These calculated values have been blurred a little, so none is exact

monoclinic hafnium oxide (No. 14), Nb_Hf–S_O complex
functional: approximate HSE06
remark: a level of Nb_Hf–S_O may be missing
binding energy of the complex for EF = Ev + Eg/2 (energy cost of separating the pair): 0.3 eV

4H-SiC (P63mc), Ti on Si's site next to a vacancy of Si
functional: approximate HSE06
remark: Ti_Si–v_Si(+1) can rearrange into a lower defect; Ti_Si–v_Si(0) can rearrange into a lower defect; Ti_Si–v_Si can rearrange into a lower defect
E(0/1+) - E_VBM: 0.62 eV

ordered Hf0.5Zr0.5O2 (No. 7), Al_Hf–Ta_Hf complex, alloy in an ordered configuration
functional: approximate HSE06
E(2-/1-) - E_VBM: 5.06 eV

θ-alumina, vanadium diffusing interstitially, q=+3, unpaired electrons: 2
functional: approximate r²SCAN
migration energy barrier along the [0 1 0] direction: 1.26 eV

wurtzite GaN (P63mc), C on Ga's site next to F on N's site
functional: approximate HSE06
remark: the host may rearrange around C_Ga–F_N(-1); at or just beyond a band edge in HSE06
E(1-/0) - E_VBM: 3.33 eV

cubic gallium arsenide, Cu_Ga–H_i complex
functional: approximate HSE06
binding energy of the complex for EF = Ev + Eg/2 (energy cost of separating the pair): 1.74 eV